# Machine-learning estimates for materials that may not exist (not calculations)

According to ML-r²SCAN, monoclinic Al2Ti4TaLa2Ge3N15 (space group #14) has a r2SCAN-calculated ε_inf of 7.87.
According to ML-r²SCAN+rVV10, monoclinic AlBa2LiS4 (space group #11) has a predicted band-gap energy of 2.59 eV.
According to ML-r²SCAN, orthorhombic SrB4Se7(010) (space group #31) has a surface energy per unit area of 0.40 J m-2.
At the ML model of a learned potential level, amorphous Si60Al33Ta7 oxide shows a specific mass of 2.71 g/cm^3.
According to ML-r²SCAN+rVV10 with HSE06 band edges, P-3m1 MgI2(0001) with a Fm-3m YSe(100) overlayer (remark: this method failed a lab check) has a Schottky barrier height for electrons of 0.06 eV.
According to ML-r²SCAN+rVV10 with HSE06 band edges, the CaTiO3(001)/Be(0001) interface has a Schottky barrier height for electrons of 0.15 eV.
At the ML-r²SCAN+rVV10 level, monoclinic In5RbTe8 (space group #3) shows a ΔH_f of -0.55 eV/atom.
At the ML-HSE06+SOC level, the AlGaAs (12.5% Al)/InAlP (75% In) heterojunction, coherently strained to (110)-oriented GaAs (remark: this method failed a lab check) shows a valence-band edge of the first layer above that of the second layer of 0.39 eV.
At the ML-r²SCAN+rVV10 level, trigonal SnCd2As2 (space group #164) shows a predicted band-gap energy of 0.00 eV.
According to ML-r²SCAN+rVV10, I4/mmm In(101)/Pm-3m Ca3BiN(110) (remark: this method failed a lab check) has a work of separation of 0.96 J m-2.
At the ML-r²SCAN+rVV10 level, monoclinic bismuth disulfide (BiS2) (space group #12) shows a shear modulus of 19.3 GPa.
At the ML-HSE06+SOC level, GaAs0.5625Sb0.4375/ZnSe0.4375Te0.5625 on In0.625Al0.375As(001) (remark: this method failed a lab check) shows a conduction-band edge of the second layer above that of the first layer of 0.53 eV.
According to ML-HSE06 on a learned potential's paths, oxygen vacancy migration in rhombohedral ThMgGe3O9 (space group #148) (ion charge: -2, path: the easiest) has a diffusion energy barrier of 0.88 eV.
According to ML-r²SCAN, monoclinic MgTl2B4O10(010) (space group #14) has an ionization energy of 6.79 eV.
According to ML-HSE, iron at the tellurium position (Fe_Te) in tetragonal KCsTe (space group #129) (remark: further charges may be stable) has a (0/−) acceptor level above the valence band of 2.76 eV.
At the ML-r²SCAN+rVV10 with HSE06 band edges level, a R-3m KLuS2(10-14)/F-43m GaAs(110) junction shows a valence-band edge of the film above that of the substrate of -1.28 eV.